A fitted model's guesses for real and hypothetical materials (not calculations):

Y4Zn9Ge5 in R-3m by ML-DFT-r2SCAN → ρ(300 K) 35.3 micro-ohm cm
PtGaSi2 in No. 166 by ML-DFT-PBEsol → ρ(300 K) 18.1 micro-ohm cm